# Predictions of a model fitted to DFT for materials that may not exist

ML-r²SCAN with HSE06 band edges run on NbB deposited on H-terminated diamond (111) (remark: this method failed a lab check) finished: electron barrier = 4.4 eV
ML-r²SCAN+rVV10 run on monoclinic B20Cu2Sb15Zn3 (P2, monoclinic) finished: plasma frequency = 2.2 eV
ML-DFT-r2SCAN run on monoclinic AlLa2 (C2/m, monoclinic) finished: shear modulus = 20 GPa
ML-RPBE run on trigonal Al2As3W(0001) surface (P-3m1, trigonal) finished: adsorption energy of CO by RPBE = -0.4 eV
ML-GW (G0W0@r²SCAN) run on orthorhombic AlAs2K2Na (Ibam, orthorhombic) finished: estimated band gap = 2.5 eV
ML-DFT-r2SCAN run on YAlTe3SO12 (P-1) finished: electron effective mass = 1.8 electron masses
ML-DFT-r2SCAN run on amorphous SiO2/HfO2 with an oxide layer of 50% C and 50% Dy (remark: a learned potential made the glass; this method failed a lab check; the HfO2 is largely crystalline) finished: threshold shift = -0.40 V
ML-r²SCAN+rVV10 run on amorphous indium zinc hafnium scandium oxide (Zn/(In+Zn+Hf+Sc) = 0.13, Hf/(In+Zn+Hf+Sc) = 0.12, Sc/(In+Zn+Hf+Sc) = 0.03) (remark: a learned potential made the glass) finished: Young's modulus = 111 GPa
ML-r²SCAN+rVV10 run on CuZn (110) on top of KBr (110) (remark: this method failed a lab check) finished: work of separation = 0.4 J/m²
ML-RPBE run on orthorhombic tungstic oxide(001) surface (P212121, orthorhombic) finished: adsorption energy of CH3 by RPBE = 0.7 eV
ML-r²SCAN with HSE06 band edges run on tetragonal Ge2N9NaTi3Zn3 (P42nm, tetragonal), vanadium-for-titanium substitution, defect formation energy minimized over growth conditions (remark: further charges may be stable) finished: formation energy with Fermi level in mid gap = 0.1 eV
ML-DFT-r2SCAN run on hexagonal CSb3Ti5 (P63/mcm, hexagonal) finished: bulk modulus = 124 GPa
ML-r²SCAN+rVV10 with HSE06 band edges run on monolayer MoSi2N4 on ZrTe2 (remark: this method failed a lab check) finished: electron barrier = 1.4 eV
ML-r²SCAN+rVV10 with HSE06 band edges run on trigonal MgCl2 (0001)/cubic Si (111) interface finished: valence offset (film less substrate) = -3.9 eV
ML-DFT-HSE06 run on LaBi3Te6 (P21/m), Hg on Te's site (remark: further charges may be stable) finished: transition level above valence band (0/-1) = 0.6 eV
ML-r²SCAN and r²SCAN+rVV10 run on triclinic lithium aluminium chloride (P1, triclinic) finished: static dielectric constant = 4.4